Estimates, from a fitted model

For each compound: ML-estimated formation enthalpy [eV/atom]; ML-estimated isotropic shear modulus [gigapascals]
NaGaCl4: -1.7 5.7
ordered K1.5Na0.5RuO4: -1.5 15.6
Li0.14In1.86: -0.08 9.4
As2S: -0.13 10.4
SrFeN: -0.61 42.3
VZn2 [P63/mmc]: -0.10 65
VCr2: -0.01 88
TmHfI4Br3: -1.5 7.8
RbH4Co: -0.16 10.6
YFeS3: -1.5 34.2
KRb2LaCl6: -2.4 7.6
Re3Ge2: -0.01 95
NdHO2: -2.8 40.4
K2NbCl6: -1.9 7.0
GdO2: -3.3 65
CuRuF6: -1.9 19.7
Na0.71Co0.6Mg0.4O2: -1.7 27.6
FI: -0.9 7.2
NaSb2: -0.26 10.7
MnFeNi2: -0.14 71
DyTeCl: -2.0 18.6
TiP2: -0.9 99
Ca0.904Mn0.226Sb: -0.9 25.7
LuPt [Pm-3m]: -1.2 45.0